# Properties predicted by machine learning for known or invented materials (not first-principles results)

Formula & Method & Remark & n-SBH [eV] \\
\hline
LaNi$_3$/BeTe (001) metal-semiconductor junction & ML-r²SCAN with HSE06 band edges & this method failed a lab check & 1.2 \\